A fitted model's guesses:

ML-r2SCAN with HSE06 band edges predicts that C replacing N in Ge₃N₄ in P6₃/m (remark: further charges may be stable) has a (1+/0) charge transition level above the VBM of 1.12 eV.
ML-HSE06 gives Sn replacing In in InSm₇O₁₂ in R3̄ (remark: further charges may be stable; 4f levels left out) a (1+/0) charge transition level above the VBM of 4.11 eV.
ML-r2SCAN with HSE06 band edges predicts that antisite Cu on the Ca sublattice in Ca₈Cu₃SeBr₃O₇ in R3̄ (remark: further charges may be stable) has a (1+/0) charge transition level above the VBM of 0.56 eV.
ML-r2SCAN with HSE06 band edges gives Li on Mg's site in Mg2ZnSeS2 in Cmc21 (remark: further charges may be stable) a (1+/0) charge transition level above the VBM of 0.48 eV.
ML-r2SCAN+rVV10 with HSE06 band edges predicts that Ge on S's site in WS2 in P63/mmc (remark: further charges may be stable) has a (1+/0) charge transition level above the VBM of 0.03 eV.
ML-r2SCAN with HSE06 band edges predicts that Zr replacing In in CuInO₂ in R3̄m (remark: further charges may be stable) has a (1+/0) charge transition level above the VBM of 1.61 eV.
ML-DD-RSH-CAM gives an O monovacancy in K₃VO₃Te in P2₁/m (remark: further charges may be stable) a (1+/0) charge transition level above the VBM of 2.07 eV.
ML-r2SCAN with HSE06 band edges predicts that Zn replacing C in Hf₃CO₈ in I4̄2m (remark: further charges may be stable) has a (1+/0) charge transition level above the VBM of 1.09 eV.
ML-r2SCAN with HSE06 band edges predicts that a H interstitial defect in Sc₄C₃ in I4̄3d (remark: further charges may be stable) has a (1+/0) charge transition level above the VBM of 0.89 eV.
ML-DD-RSH-CAM predicts that an As monovacancy in BeSiAsP in Cc (remark: further charges may be stable) has a (1+/0) charge transition level above the VBM of 0.91 eV.
ML-DD-RSH-CAM gives Mg replacing Li in Li₂O in Fm3̄m (remark: further charges may be stable) a (1+/0) charge transition level above the VBM of 8.19 eV.
ML-r2SCAN with HSE06 band edges gives a P monovacancy in Rb₂Zn₂AsP in P6̄m2 (remark: further charges may be stable) a (1+/0) charge transition level above the VBM of 1.00 eV.
ML-r2SCAN+rVV10 with HSE06 band edges gives F replacing O in V₂O₅ in Cmcm (remark: further charges may be stable) a (1+/0) charge transition level above the VBM of 2.59 eV.
ML-r2SCAN with HSE06 band edges predicts that Y replacing Cu in CuGa₃As₂Se₂ in P4̄m2 (remark: further charges may be stable) has a (1+/0) charge transition level above the VBM of 0.93 eV.
ML-HSE06 predicts that P replacing S in Rb₂S₂ in P6̄2m (remark: further charges may be stable) has a (1+/0) charge transition level above the VBM of 0.35 eV.
ML-HSE06 predicts that a S monovacancy in zinc-blende CaS (remark: further charges may be stable) has a (1+/0) charge transition level above the VBM of 2.77 eV.